Predictions of a model fitted to DFT for possibly hypothetical materials (not simulated directly)

amorphous Ga35Ti29Zr20La16 oxide by ML-r2SCAN+rVV10 (remark: a learned potential made the glass) => modulus of elasticity 110 GPa
hexagonal Ti(0001) on rhombohedral La4Ti3O12(10-14) by ML-r2SCAN+rVV10 (remark: this method failed a lab check) => W_sep 2.40 J/m2
Ba2Mg(BO3)2 (R-3m, No. 166), La incorporated on the Ba sublattice (La_Ba), in the growth limit that most favours this defect by ML-r2SCAN with HSE06 band edges (remark: further charges may be stable) => formation energy with the Fermi level at midgap -0.02 eV
Cr3Ga deposited on AlSb(001) by ML-r²SCAN => interface energy E_int 1.62 J/m2
HgCd3F8 (Pm-3m), (221) surface, from the bulk band edges by ML-HSE06 => IP 9.43 eV
Pb3CdFe4Te14(010) (Imm2, No. 44) by ML-r²SCAN => surface energy per unit area 0.21 J/m2
Cu12Zn3Ga(101) (P4/mmm, No. 123) by ML-r²SCAN => adsorption energy E_ads of H at the r2SCAN level -0.31 eV
O solute in Al at 450 K by ML-r²SCAN => GB segregation free energy -0.35 eV
MgGaCu4Ag2 (Pmm2, No. 25) by ML-r²SCAN => bare plasma frequency ω_pl 7.40 eV
Ni(100)–1L PtS2 interface by ML-r2SCAN+rVV10 => energy per unit area to separate the interface into unrelaxed slabs 2.09 J/m2
Ba2SiSe4 (Ibam, No. 72) by ML-HSE06 (remark: without LO-TO splitting) => highest optical phonon frequency at Γ 444 1/cm
Nb(110)–1L WSi2N4 interface by ML-r2SCAN+rVV10 => energy per unit area to separate the interface into unrelaxed slabs 0.46 J/m2
VCoSi on diamond(111) by ML-r2SCAN with HSE06 band edges (remark: this method failed a lab check) => Schottky barrier Φ_n 4.05 eV
AlCrO4F (P4122, No. 91) by ML-HSE06 => ion-clamped dielectric constant 3.13
Be26Cu4Si3Ag3Te34 (P21/c, No. 14) by ML-r2SCAN+rVV10 => valence-band hole effective mass 0.98 m_e
SnF2 (P42/mnm) by ML-r2SCAN+U (remark: without LO-TO splitting) => highest optical phonon frequency at Γ 381 1/cm